ML-HSEsol predicts that orthorhombic antiperovskite Ba3GeO has an estimated Eg of 0.60 eV. ML-HSE gives HfRuIrIn (space group F-43m) an estimated Eg of 0.00 eV. ML-HSEsol predicts that orthorhombic Y2HfO5 (space group #63) has an estimated Eg of 5.91 eV. ML-HSE predicts that triclinic C18H12FNO3 (space group #2) has an estimated Eg of 3.19 eV.